crystal	method	remark	conduction band offset ΔEc (positive if lower in AlP) [eV]
AlP/AlₓGa₁₋ₓP (x = 0.75) heterojunction, coherently strained to (001)-oriented GaAs	ML-HSE06 + spin-orbit coupling	this method failed a lab check	0.11